Surrogate-model predictions

With ML-estimated r2SCAN+rVV10, we obtain for HoMg(100) (Pm3̄m)/SrO(100) (Fm3̄m) (remark: this method failed a lab check: work of separation) a work of separation of 1.8 J m⁻².

With ML-estimated r2SCAN+rVV10, we obtain for TaTe₂(201̄) (C2/m)/CrO₂(100) (P4₂/mnm) a work of separation of 0.7 J m⁻².

Calculations on PtSb(101̄0) (P6₃/mmc)/Hf(0001) (P6₃/mmc) with ML-estimated r2SCAN+rVV10 yield a work of separation of 3.3 J m⁻².

With ML-estimated r2SCAN+rVV10, we obtain for CoAl(110) deposited on ReB₂(101̄0) (rhenium diboride structure) (remark: this method has passed no lab check, and failed one on pairs that react) a work of separation of 4.5 J m⁻².

Calculations on Tm(0001) (P6₃/mmc)/CuInS₂(101) (I4̄2d) with ML-estimated r2SCAN+rVV10 (remark: this method failed a lab check: work of separation) yield a work of separation of 2.9 J m⁻².

Calculations on Pt(110) (Fm3̄m)/Mg₂GeO₄(110) (Fd3̄m) with ML-estimated r2SCAN+rVV10 (remark: this method failed a lab check: work of separation) yield a work of separation of 2.1 J m⁻².

With ML-estimated r2SCAN+rVV10, we obtain for Hf₂Si(211) (I4/mcm)/PtCoO₂(011̄2) (R3̄m) a work of separation of 3.9 J m⁻².

With ML-estimated r2SCAN+rVV10, we obtain for KHoS₂(101̄4) (R3̄m)/CuGaTe₂(110) (I4̄2d) a work of separation of 0.5 J m⁻².